Estimated by a model fitted to DFT

[ML-HSE] α-quartz SiO2 (P3221), Be on Si's site next to Mg on Si's site: association energy for neutral pair from neutral constituents (positive = bound) = 3 eV
[ML-HSE] GaAs, Ga on the As site complexed with a Ta-on-Ga substitution: association energy for Ga_As[-2] + Ta_Ga[+1] ⇌ (Ga_As–Ta_Ga)[-1] (positive = bound) = 1.17 eV
[ML-predicted HSE] HfO2 (No. 29), C-on-O substitution complexed with a Sn-on-Hf substitution: association energy for C_O[+2] + Sn_Hf[0] ⇌ (C_O–Sn_Hf)[+2] (positive = bound) = 1.23 eV
[ML-HSE] rhombohedral LaAlO3 (No. 167), Si-on-La substitution complexed with a W-on-La substitution: association energy for Si_La[-1] + W_La[-2] ⇌ (Si_La–W_La)[-3] (positive = bound) = 0.82 eV
[ML-HSE] ZnO, N-on-O substitution complexed with a Sr-on-Zn substitution: association energy for N_O[-1] + Sr_Zn[0] ⇌ (N_O–Sr_Zn)[-1] (positive = bound) = -0.3 eV
[ML-estimated HSE] 2H-MoS2 (No. 194), La-on-Mo substitution complexed with a Ta-on-Mo substitution: association energy for La_Mo[+1] + Ta_Mo[-1] ⇌ (La_Mo–Ta_Mo)[0] (positive = bound) = 0.55 eV
[ML-estimated HSE] GaN, Y-on-Ga substitution complexed with a Ga monovacancy: association energy for Y_Ga[0] + V_Ga[+1] ⇌ (Y_Ga–V_Ga)[+1] (positive = bound) = 0.46 eV
[surrogate HSE] ZnSe, Ca-on-Zn substitution complexed with a Hf-on-Zn substitution: association energy for Ca_Zn[0] + Hf_Zn[+1] ⇌ (Ca_Zn–Hf_Zn)[+1] (positive = bound) = 0.11 eV
[ML-HSE] zinc-blende SiGe, Co-on-Si substitution complexed with a N-on-Si substitution, ordered alloy: association energy for Co_Si[-1] + N_Si[-1] ⇌ (Co_Si–N_Si)[-2] (positive = bound) = 0.05 eV
[ML-estimated HSE] HfZrO4 (Pc), Sr on Zr's site next to interstitial Na, an ordered alloy: association energy for Sr_Zr[0] + Na_i[+1] ⇌ (Sr_Zr–Na_i)[+1] (positive = bound) = 0.3 eV
[ML-estimated HSE] AlN, Nb-on-Al substitution complexed with a Na interstitial defect: association energy for Nb_Al[0] + Na_i[+1] ⇌ (Nb_Al–Na_i)[+1] (positive = bound) = 0.42 eV
[ML-predicted HSE] 2H-WSe2 (P63/mmc), Sn on W's site next to interstitial F: association energy for Sn_W[-2] + F_i[-1] ⇌ (Sn_W–F_i)[-3] (positive = bound) = -0.71 eV
[estimated HSE] 4H-SiC (P63mc), In on Si's site next to interstitial H: association energy for EF at the CBM (positive = bound) = -0.37 eV
[ML-HSE] InP, In monovacancy complexed with a Co interstitial defect: association energy for EF at midgap (positive = bound) = 2.05 eV
[ML-estimated HSE] A-La2O3, W-on-La substitution complexed with a vanadium interstitial defect: association energy for W_La[-3] + vanadium_i[-1] ⇌ (W_La–vanadium_i)[-4] (positive = bound) = 1.67 eV
[estimated HSE] α-SnO (P4/nmm), Zr on Sn's site next to a vacancy of O: association energy for Zr_Sn[0] + V_O[0] ⇌ (Zr_Sn–V_O)[0] (positive = bound) = -0.11 eV